Ca3CoGa2 (P-3m1) by ML-r2SCAN meta-GGA → AU 1.2
Ba2Se3Te (Immm) by ML-r2SCAN+rVV10 → AU 2.4
CaLa4Mg5 (C2/m) by ML-r2SCAN meta-GGA → AU 3
MoRu (Pmma) by ML-r2SCAN meta-GGA → AU 0.21
Br3CaCs (Pnma) by ML-r2SCAN+U+rVV10 → AU 0.5
Rb5Te3 (I4/m) by ML-r2SCAN+rVV10 → AU 0.6
Mg8NS3Se4 (R-3m) by ML-r2SCAN meta-GGA → AU 0.09
CuPtS2 (Pmna) by ML-r2SCAN meta-GGA → AU 2.3
La4Pd10In21 (C2/m) by ML-r2SCAN meta-GGA → AU 0.22
AuCIrO6 (P312) by ML-r2SCAN meta-GGA → AU 3
Cu8La6Mg4V (P-3m1) by ML-r2SCAN meta-GGA → AU 0.5
Cu4Ga2RhZn (P4/mmm) by ML-r2SCAN meta-GGA → AU 5
GdPr7Sn8Ti16 (P3m1) by ML-r2SCAN meta-GGA → AU 0.3
YMgPSe (R-3m) by ML-r2SCAN+rVV10 → AU 0.4
Cu7Se (Fm-3m) by ML-r2SCAN meta-GGA → AU 1.2
AuCu2Sb6Sr3 (P4/nmm) by ML-r2SCAN+rVV10 → AU 0.3
AlNi5Te2 (I4/mmm) by ML-r2SCAN meta-GGA → AU 1.7
CrIrRh2 (C2/c) by ML-r2SCAN meta-GGA → AU 0.26
InN2STi4 (P-6m2) by ML-r2SCAN meta-GGA → AU 0.06
B2FeO6Y (R-3) by ML-r2SCAN+U → AU 1.0
BaHf2N4Zn (Cmcm) by ML-r2SCAN meta-GGA → AU 0.26
C15H9Tc (Fdd2) by ML-r2SCAN+rVV10 → AU 2.4
MnO8V3 (C2) by ML-r2SCAN+U → AU 2.5
TlAlSe (P3m1) by ML-r2SCAN+rVV10 → AU 4